These calculated values have been blurred a little, so none is exact.

For substitutional Pb on Ge or Si sites at the Si0.5Ge0.5/Si(001) interface (1.69×10¹⁴ per cm²) (remark: the alloy is an ordered stand-in), the site energy inside Si0.5Ge0.5 with respect to that inside Si expected from approximate HSE06 is about -0.04 eV.
Q: What is the approximate r2SCAN site energy inside Si0.5Ge0.5 with respect to that inside Ge for Na in an interfacial interstitial site of the Si0.5Ge0.5/Ge(001) heterostructure (1.55×10¹⁴ per cm²) (remark: the alloy is an ordered stand-in)? A: about 0.03 eV.
Method: approximate r2SCAN; property: site energy inside Si0.5Ge0.5 with respect to that inside Ge; structure: Se in place of Ge or Si at the interface of Si0.5Ge0.5 on Ge(001) (1.55×10¹⁴ per cm²) (remark: the alloy is an ordered stand-in); value: about -0.3 eV.
This section concerns Mg replacing Al or Ga at the interface of Al0.5Ga0.5As grown on GaAs(001) (1.56×10¹⁴ per cm²), whose impurity transfer energy from bulk GaAs to bulk Al0.5Ga0.5As in approximate r2SCAN is 0.01 eV.
The table lists the approximate r2SCAN impurity transfer energy from bulk GaN to bulk AlN for Fe in place of Al or Ga at the interface of AlN on GaN(0001) (2.85×10¹⁴ per cm²) as about 0.0 eV.
Turning to the In0.5Al0.5P/In0.5Ga0.5P(001) heterostructure with an interfacial P atom replaced by S (1.55×10¹⁴ per cm²), the approximate HSE06 impurity transfer energy from bulk In0.5Ga0.5P to bulk In0.5Al0.5P amounts to 0.09 eV.
For a system consisting of substitutional S on Ge or Si sites at the Si0.5Ge0.5/Ge(001) interface (1.55×10¹⁴ per cm²) (remark: the alloy is an ordered stand-in), the approximate HSE06 site energy inside Si0.5Ge0.5 with respect to that inside Ge is -0.25 eV.
In approximate r2SCAN, the impurity transfer energy from bulk InP to bulk In0.5Ga0.5As associated with Al replacing Ga or In at the interface of In0.5Ga0.5As grown on InP(001) (1.43×10¹⁴ per cm²) is -0.03 eV.
The approximate HSE06 result for the site energy inside Si0.75Ge0.25 with respect to that inside Si of F as an interstitial at the interface of Si0.75Ge0.25 on Si(001) (1.69×10¹⁴ per cm²) (remark: the alloy is an ordered stand-in) is -0.18 eV.
